About these data: all values are estimated by a machine-learned model of the named method and are neither calculated nor measured. Some random noise has been added.

The predicted best-site segregation energy (interface minus semiconductor interior) for La5Si3 on Si(001) with the Sb_Si substitutional defect at the interface (remark: an idealized interface), using surrogate r2SCAN, is about -1.2 eV.
Checked the surrogate r2SCAN segregation energy per atom (most stable interface position minus a position inside the semiconductor) for an interface between Nb3Ge and SiGe(110) containing a substitutional Al atom (remark: an idealized interface) and got about -0.95 eV.
System: the Mo2C/SiGe(001) interface with a single Mn interstitial (remark: an idealized interface); functional: surrogate r2SCAN; interface segregation energy: -2.77 eV.
The surrogate r2SCAN value of the interface segregation energy (lowest-energy interface site minus semiconductor bulk site) for the Zr5Ge3/Si(110) interface with the As_Si substitutional defect (remark: an idealized interface) is about -1.69 eV.
Applied to a single Mo interstitial at the plane of contact between ZrGe2 (C49) and Ge(111) (remark: an idealized interface), surrogate r2SCAN gives the bulk-to-interface transfer energy (dopant energy at the best interface site minus that in the semiconductor) as about -2.59 eV.
Surrogate r2SCAN predicts the best-site segregation energy for the NbCrN/Si(001) heterointerface hosting the Ni_i defect (remark: an idealized interface) to be about -2.1 eV.
The surrogate r2SCAN prediction for the segregation energy (negative when the best interface site is more stable than a site inside the semiconductor) of the In-on-Ge substitution at the junction of Er5Si3 and Ge(111) (remark: an idealized interface) is -0.8 eV.
